Estimates, from a fitted model

ML-estimated band gap [eV]:
Ag₂Te₄SiZn | 1.6
NiS₁.₃O₀.₇ (Pa3̄) | 0.9
AlO₀.₀₅N₀.₉₅ (P6₃mc) | 6.0
BaLiP₀.₉₆Sb₀.₀₄ | 1.5
TeI6Mo3S7 (P21/c) | 1.3
Ca₃Fe₀.₉₄Al₀.₀₆O₅ | 1.5
Ba1.81Zn0.19AsF (R-3m) | 1.3
Cs₃Li₂Sb₅Te₁₀ | 0.39
EuK₂SnSe₄ | 1.9
Al₀.₄₉Ga₀.₅₁P | 2.4
Ga₀.₈₄Sb₁.₁₆Se₀.₁₅ | 0.61
Sr₃Ce₈Ho₃Cu₃Te₂₃ | 0.67
Li₂Zn₀.₀₂Cd₀.₉₈SnS₄ | 2.9
La₀.₂₅Fe₁.₇₅S₃ (C2/m) | 0.30
K₂HgSnTe₄ | 1.1
SmSe₀.₂Te₀.₈ | 0.46
Mg₂.₉₉Zn₀.₀₁As₂ | 1.9
Cd₃Te₁.₇Se₀.₃MoO₁₀ | 3.8
PtSeS (Pbca) | 0.79
Ba0.08Cd0.92S (P63mc) | 2.5
Na₀.₅GePb₁.₆₉Hg₀.₀₆S₄ | 2.1
Sn₀.₀₆W₀.₉₄Se₂ (P6₃/mmc) | 1.5
Ba₀.₀₅Mg₀.₉₅Nb₂S₄ (Pnnm) | 1.1
La₃Ta₂N₄CS₂ | 1.0
Zr₀.₃₁Ta₁.₆₉N₃.₀₃O₀.₁₂ | 1.6
Tl3ZnCl5 | 4.0
Eu0.9Ca0.1O (Fm-3m) | 1.2
K₄PtF₈ | 3.3
Ti0.72Mn0.28O | 0.36
RbIn₅Te₆ | 1.0
LuBS₃ | 2.9
Ba0.95Sr0.05Br2O6 | 5.4